Approximate values: calculated results with some random noise added.

Going by approximate DFT-r2SCAN, the change in band lineup (In0.5Ga0.5As minus InP) for scandium sitting on gallium or indium sites where the In0.5Ga0.5As layer meets the underlying InP(001) (2D concentration of 1.43×10¹⁴ atoms per cm²) should be 0.0 eV.
Modelling an Y–Y defect pair (YLa–YLa) in hexagonal lanthanum oxide (P-3m1, trigonal) with approximate DFT-r2SCAN, one finds that the Eb for Y_La⁰ + Y_La⁰ -> (Y_La-Y_La)⁰ (positive if bound) is about -0.25 eV.
If approximate DFT-r2SCAN is used for boron sitting on aluminum or gallium sites where the AlAs layer meets the underlying GaAs(001) (2D concentration of 1.56×10¹⁴ atoms per cm²), the resulting ΔE vs. main interface site (Al site, AlAs atomic layer 1) is 0.09 eV.
Evaluating the Eb for P_Si⁺ + H_i⁻ -> (P_Si-H_i)⁰ (positive if bound) for a P–H defect pair (P_Si–H_i) in diamond cubic silicon (Fd-3m, cubic) with approximate DFT-HSE06 gives 0.4 eV.
Result for F on O's site next to interstitial O in cubic Y2O3 (Ia-3) (remark: the host may rearrange around F_O–O_i(+2)), approximate PBE0 level, Eb for F_O⁺ + O_i⁺ -> (F_O-O_i)²⁺ (positive if bound): 0.00 eV.
Property: three-dimensional migration energy; system: interstitial P diffusion in rhombohedral lanthanum aluminate (charge state -1) (remark: r2SCAN's barrier changed by -0.32 eV from the smaller supercell to the larger, so it may not be converged in the cell's size); approximate DFT-HSE06 value: 1.1 eV.
Evaluating the Eb for neutral pair from neutral constituents (positive if bound) for C on Al's site next to a vacancy of Al in α-Al2O3 (R-3c) (remark: v_Al can rearrange into a lower defect) with approximate DFT-HSE06 gives 5.55 eV.
The approximate DFT-r2SCAN segregation energy from bulk Si for an interstitial fluorine impurity at the film-substrate interface of Si0.75Ge0.25 on Si(001) (2D concentration of 1.69×10¹⁴ atoms per cm²) (remark: the alloy is an ordered stand-in) is -0.1 eV.
